These calculated values have been blurred a little, so none is exact

[approximate HSE06] monoclinic HfO2 (P21/c), nearest-neighbour pair of Ca at a site normally held by Hf and substitutional W on the Hf site: (-1/-2) level measured from the valence band maximum = 3.56 eV
[approximate HSE06] Hf0.5Zr0.5O2 in hafnia's polar orthorhombic form, with Hf and Zr in alternate (001) planes, Hf monovacancy with F substituting for O as its nearest neighbour (remark: the host may rearrange around F_O–v_Hf(0); F_O–v_Hf can rearrange into a lower defect): position of the 0/-3 level above the VBM = 1.73 eV